Crystal & Symmetry & Theory & Remark & Maximum zone-center phonon frequency (no LO-TO splitting) [cm⁻¹] \\
\hline
YPd$_{2}$Si$_{2}$ & I4/mmm & ML-DFT (r2SCAN) & without LO-TO splitting & 441 \\
La2Ru2SeS3 & P3m1 & ML-r2SCAN+rVV10 & without LO-TO splitting & 353 \\
Ca$_{9}$NbN$_{6}$F$_{3}$ & R$\bar{3}$m & ML-DFT (r2SCAN) & without LO-TO splitting & 603 \\
W$_{13}$Ge$_{3}$ & Pm$\bar{3}$m & ML-DFT (r2SCAN) & without LO-TO splitting & 245 \\
CuMnTlTe$_{3}$ & Cm & ML-r2SCAN+rVV10 & without LO-TO splitting & 202 \\
Na$_{2}$B$_{2}$Se$_{7}$ & C2/c & ML-DFT (r2SCAN) & without LO-TO splitting & 617 \\
Co$_{2}$AlSi$_{2}$ & P$\bar{3}$m1 & ML-DFT (r2SCAN) & without LO-TO splitting & 439 \\
AgC$_{6}$Cl$_{5}$ & Cmcm & ML-r2SCAN+rVV10 & without LO-TO splitting & 1527 \\
CaBeSe$_{2}$ & I$\bar{4}$2d & ML-r2SCAN+rVV10 & without LO-TO splitting & 495 \\
CoGeF$_{6}$ & R$\bar{3}$ & ML-r2SCAN+U & without LO-TO splitting & 657 \\
Ba$_{4}$Y$_{2}$Ti$_{4}$O$_{15}$ & R3 & ML-DFT (r2SCAN) & without LO-TO splitting & 795 \\
johachidolite (CaAlB$_{3}$O$_{7}$) & - & ML-DFT (r2SCAN) & without LO-TO splitting & 1248 \\
Cu3NbSe3S & R3m & ML-DFT (r2SCAN) & without LO-TO splitting & 412 \\
Na$_{2}$BaCoV$_{2}$S$_{8}$ & P$\bar{3}$ & ML-r2SCAN+U & without LO-TO splitting & 509 \\
Zn$_{3}$CuO$_{4}$ & Pmn2$_{1}$ & ML-r2SCAN+U & without LO-TO splitting & 572 \\
In3HfF9 & Cc & ML-DFT (r2SCAN) & without LO-TO splitting & 604 \\
AcTc2O8I & P-3m1 & ML-DFT (r2SCAN) & without LO-TO splitting & 1000 \\
SnTa2O6 & P-1 & ML-r2SCANh & without LO-TO splitting & 929 \\
SrCaU2O8 & P2/m & ML-DFT (r2SCAN) & without LO-TO splitting & 739 \\
Ba$_{8}$PoSn$_{7}$O$_{24}$ & I4mm & ML-hybrid DFT (HSE06) & without LO-TO splitting & 756 \\
Si$_{2}$C (disilicon carbide) & P4$_{2}$/ncm & ML-DFT (r2SCAN) & without LO-TO splitting & 802 \\
LiLa$_{2}$FeO$_{6}$ & Pna2$_{1}$ & ML-DFT (r2SCAN) & without LO-TO splitting & 688 \\
CsNiI$_{3}$ & P6$_{3}$/mmc & ML-r2SCAN+U+rVV10 & without LO-TO splitting & 182 \\
K$_{4}$RbNa$_{10}$ScBi$_{6}$ & P$\bar{1}$ & ML-r2SCAN+rVV10 & without LO-TO splitting & 219 \\
K$_{3}$SbS$_{4}$ (potassium tetrathioantimonate) & R3c & ML-r2SCAN+rVV10 & without LO-TO splitting & 384 \\
Sr2Cu3O4I2 & I4/mmm & ML-PBEsol+U & without LO-TO splitting & 561 \\
CaLa$_{7}$Ga$_{7}$AgF$_{45}$ & Fddd & ML-DFT (r2SCAN) & without LO-TO splitting & 597 \\
PdB$_{2}$O$_{4}$ & I$\bar{4}$2d & ML-DFT (r2SCAN) & without LO-TO splitting & 1132 \\
CaHfZrPdO$_{7}$ & P1 & ML-DFT (r2SCAN) & without LO-TO splitting & 739 \\
Cs$_{5}$P$_{5}$Se$_{12}$ & Pc & ML-r2SCAN+rVV10 & without LO-TO splitting & 523 \\
Ba$_{2}$PuMn$_{2}$S$_{6}$O$_{22}$ & P2$_{1}$/c & ML-DFT (r2SCAN) & without LO-TO splitting & 1247 \\
Na₃IrCl₆ & #14 & ML-r2SCAN+rVV10 & without LO-TO splitting & 325 \\